Estimates from a network trained on simulations for materials that may not exist (not simulated directly).

compound; space group; method; estimated band gap [eV]
Sr3Ga2SnTi3O14; #150; ML-G0W0 with spin-orbit coupling; 5.91
BaMg2Te5As2S; #1; ML-HSE06; 1.27
K4Zn9S4O7; #119; ML-HSE06; 2.87
Pd2ZnCoO2S2; #7; ML-HSE06; 0.00